Estimated by a model fitted to DFT

surrogate r2SCAN+rVV10 run on rhombohedral CuRhO2(10-14)/zircon-type HfSiO4(100) interface finished: W_sep = 0.65 J/m²
surrogate r2SCAN+rVV10 run on Fm-3m NbN(100) on P-4m2 InGaAs2(100) [zincblende (110)] (remark: this method failed a lab check: work of separation) finished: W_sep = 1.08 J/m²
surrogate r2SCAN+rVV10 run on tetragonal NbP(103)/anti-Ruddlesden-Popper Ca4P2O(001) interface (remark: this method failed a lab check: work of separation) finished: W_sep = 0.92 J/m²
surrogate r2SCAN+rVV10 run on interface between Hf(0001) and Mo-terminated SrMoO3(001) (remark: this method has passed no lab check, and failed one on pairs that react) finished: W_sep = 3.79 J/m²
surrogate r2SCAN+rVV10 run on Fm-3m Cu(111) on Amm2 BaTiO3(010) (remark: this method failed a lab check: work of separation) finished: W_sep = 1 J/m²
surrogate r2SCAN+rVV10 run on trigonal Co2AlSi2(0001)/TiSi2(021) [Cmcm] interface finished: W_sep = 2.79 J/m²
surrogate r2SCAN+rVV10 run on monoclinic ScNbO4(110)/rhombohedral AlF3(01-12) interface finished: W_sep = 1.05 J/m²
surrogate r2SCAN+rVV10 run on Cd(0001) on N-ended Ti3AlN(001) (antiperovskite structure) (remark: this method has passed no lab check, and failed one on pairs that react) finished: W_sep = 1.47 J/m²
surrogate r2SCAN+rVV10 run on monoclinic CuAl(10-1)/rhombohedral RbLaO2(10-14) interface (remark: this method failed a lab check: work of separation) finished: W_sep = 1.42 J/m²
surrogate r2SCAN+rVV10 run on orthorhombic PdGe(011)/orthorhombic Ni2Ge(100) interface finished: W_sep = 2.19 J/m²
surrogate r2SCAN+rVV10 run on I4/mmm Hf3Te2(001) on Pnma CuSbS2(001) (remark: this method failed a lab check: work of separation) finished: W_sep = 0.37 J/m²
surrogate r2SCAN+rVV10 run on tetragonal NbPd3(001)/tetragonal TiAlN2(001) [rock salt (100)] interface finished: W_sep = 3.02 J/m²
surrogate r2SCAN+rVV10 run on I4/mmm SrGa4(101) on P-3m1 SnS2(0001) (remark: this method failed a lab check: work of separation) finished: W_sep = 0.98 J/m²
surrogate r2SCAN+rVV10 run on interface between Cu(111) and NaTaO3(001) (remark: this method failed a lab check: a work of adhesion's change between two substrates) finished: W_sep = 0.8 J/m²
surrogate r2SCAN+rVV10 run on hexagonal NdGa2(10-12)/bcc Ta(110) interface finished: W_sep = 3.15 J/m²
surrogate r2SCAN+rVV10 run on α-Ga(001)/cubic GaP(111)A interface (remark: this method failed a lab check: work of separation) finished: W_sep = 1.39 J/m²
surrogate r2SCAN+rVV10 run on cubic BaSnO3(110)/cubic PbTiO3(110) interface finished: W_sep = 3.04 J/m²
surrogate r2SCAN+rVV10 run on cubic MgAg(110)/cubic BAs(110) interface (remark: this method failed a lab check: work of separation) finished: W_sep = 1.59 J/m²
surrogate r2SCAN+rVV10 run on fcc Au(110)/MAX-phase Ti2GaN(0001) interface finished: W_sep = 4.2 J/m²
surrogate r2SCAN+rVV10 run on tetragonal MnAl(001)/hexagonal Cr2AlC(0001) interface finished: W_sep = 5.18 J/m²
surrogate r2SCAN+rVV10 run on interface between RuAl(110) and Ta2B(101) (remark: this method has passed no lab check, and failed one on pairs that react) finished: W_sep = 4.43 J/m²
surrogate r2SCAN+rVV10 run on chalcopyrite CaGeN2(110)/rhombohedral KNdTe2(0001) interface finished: W_sep = 0.39 J/m²
surrogate r2SCAN+rVV10 run on P-6m2 MoP(10-10) on Fm-3m Li3Sb(110) (remark: this method failed a lab check: work of separation) finished: W_sep = 1.45 J/m²
surrogate r2SCAN+rVV10 run on hexagonal Ti(10-10)/trigonal Ti3O(0001) interface finished: W_sep = 4.34 J/m²
surrogate r2SCAN+rVV10 run on monoclinic Pd5B2(100)/perovskite LaRhO3(110) interface (remark: this method failed a lab check: work of separation) finished: W_sep = 2.39 J/m²
surrogate r2SCAN+rVV10 run on cubic AlP(100)/tetragonal BaSrTi2O6(100) [perovskite (110)] interface finished: W_sep = 1.42 J/m²
surrogate r2SCAN+rVV10 run on perovskite Ti3AlC(100)/orthorhombic RuSb2(101) interface (remark: this method failed a lab check: work of separation) finished: W_sep = 2.93 J/m²
surrogate r2SCAN+rVV10 run on Cmcm ZrSi2(021) on P4/mbm YB4(100) finished: W_sep = 2.03 J/m²
surrogate r2SCAN+rVV10 run on rhombohedral Zr3O(10-11)/tetragonal ZnGa2Se4(100) interface (remark: this method failed a lab check: work of separation) finished: W_sep = 2.22 J/m²
surrogate r2SCAN+rVV10 run on cubic Co2MnSi(111)/orthorhombic ScGe(010) interface finished: W_sep = 3.18 J/m²
surrogate r2SCAN+rVV10 run on cubic ZrN(100)/orthorhombic ScAlN2(110) [wurtzite (10-10)] interface (remark: this method failed a lab check: work of separation) finished: W_sep = 1.67 J/m²
surrogate r2SCAN+rVV10 run on hexagonal La(0001)/orthorhombic FeP2(010) interface (remark: this method failed a lab check: work of separation) finished: W_sep = 2.9 J/m²